# Output of a DFT surrogate for known or invented materials (not simulated directly)

ML-DFT-r2SCAN run on Al15InIr2Mg17Sr12 [Cm] finished: modulus of elasticity in shear = 25.8 GPa
ML-r2SCANh run on Ca2MgN2 [P-3m1] finished: static dielectric constant = 18.2
ML-HSE06 with spin–orbit coupling run on interface of AlP with SiGe (Ge content 75%) on GaAs(001) (remark: this method failed a lab check) finished: Ec(Si0.25Ge0.75) - Ec(AlP) = 0.42 eV
an ML model of a dielectric-dependent hybrid with spin–orbit coupling run on interface of Ca0.5Pb0.5Zr0.5Hf0.5O3 with PbTiO3 on SrTiO3(001) (remark: this method failed a lab check) finished: Ec(PbTiO3) - Ec(Ca0.5Pb0.5Zr0.5Hf0.5O3) = -2.06 eV